Neural-network predictions for materials that may not exist

crystal & space group & functional & ΔE_f [eV per atom] \\
\hline
Na2Cd(PO4)F & P21 & ML-r2SCAN meta-GGA & -2.4 \\